Wherever a method is named below, the value is a machine-learned estimate of what it would give, not a calculation or measurement. Some random noise has been added.

For the relaxed separation work (lower of the values for leaving the impurity on the film or on the substrate) of ThO2(110) (fluorite structure) covered first with 1/2 ML of B and then with TiN(001) (remark: this method failed a lab check: a work of adhesion's change between two substrates), surrogate r2SCAN+rVV10 yields 1.3 J/m2.
Surrogate r2SCAN | V(110) deposited over 9.2 Mg atoms per square nanometre on Zr-ended 211 MAX-type Zr2SnC(0001) (remark: not checked against measurements) | interfacial work of separation (both surfaces relaxed, impurity retained by the one that binds it more strongly) | 2.2 J/m²
Note that the surrogate r2SCAN+rVV10 relaxed work of separation (cost per unit area of detaching the film, with the impurity on the more favourable face) for Pt(001) on O-ended PdCoO2(0001) (delafossite structure) with F at an areal density of 10.9 nm^-2 trapped beneath the film (remark: this method has passed no lab check, and failed one on pairs that react) is 0.4 J/m².
For the film-substrate work of separation (including relaxation, with the impurity remaining on the surface where it is more stable) for ReB2(11-20) (rhenium diboride structure) covered first with an amount of Si equivalent to 1.17 ML and then with Sn(100) (remark: not checked against measurements), the surrogate r2SCAN value is 0.64 J/m2.
The relaxed separation energy per unit area that surrogate r2SCAN assigns to an overlayer of Ir(001) on LiYF4(112) (scheelite structure) with B at a dose of 2.1e14 cm^-2 at the buried interface (remark: not checked against measurements) is 0.21 J/m².
With surrogate r2SCAN+rVV10, the work of separation after relaxation for the Zn(0001)/Ti-ended 211 MAX-type Ti2AlC(0001) boundary decorated with Cl at 1/3 monolayer coverage (remark: this method has passed no lab check, and failed one on pairs that react) is 0.65 J/m².
If you need the relaxed separation energy per unit area for the interface between Sn(100) and AlF3(11-20) (rhombohedral trifluoride structure) containing H at 2.9 atoms per nm² (remark: not checked against measurements), surrogate r2SCAN gives about 0.2 J/m2.
Turning to the Tl(0001)/rock salt-type TiC(001) junction incorporating a sheet density of 1.1e15 Mn atoms per cm² (remark: not checked against measurements), the surrogate r2SCAN interfacial work of separation amounts to 1.84 J/m2.
What does surrogate r2SCAN+rVV10 give for the work of separation (relaxed separated slabs minus the joined interface, per unit area, with the impurity on its preferred side) of LiNbO3(11-20) (lithium niobate structure) coated with Cd(0001), with 4.9e14 Ti atoms per square centimetre at the boundary (remark: this method failed a lab check: a work of adhesion's change between two substrates)? 0.8 J/m2.
Using surrogate r2SCAN, we find that the work of separation (relaxed separated slabs minus the joined interface, per unit area, with the impurity on its preferred side) for the interface between Pt(111) and Ti-ended Ti2AlC(0001) (211 MAX structure) containing 7.1e14 atoms/cm² of Cl (remark: not checked against measurements) is about 0.15 J/m².
Note that the surrogate r2SCAN work of separation for TiO2(101) (rutile structure) covered first with F at a coverage of 0.80 ML and then with Re(0001) (remark: not checked against measurements) is 0.3 J/m2.
Next is a layer of NiAl(110) on a substrate of Sc-ended aluminium diboride-type ScB2(11-21) with an amount of B equivalent to 0.43 ML sandwiched between them (remark: this method has passed no lab check, and failed one on pairs that react), where surrogate r2SCAN+rVV10 puts the separation energy per unit area (after relaxation, impurity kept on the side that minimizes the energy) at about 3.1 J/m2.
Going by surrogate r2SCAN, the relaxed separation energy per unit area for the Ta(110)-on-tetragonal zirconia-type HfO2(001) interface carrying a sheet density of 1.2e15 N atoms per cm² (remark: not checked against measurements) should be about 1.1 J/m2.
The surrogate r2SCAN value of the relaxed work of adhesion for the Pd(111)/CaO(110) (rock salt structure) interface with 3.1 C atoms per square nanometre (remark: not checked against measurements) is 1.90 J/m².
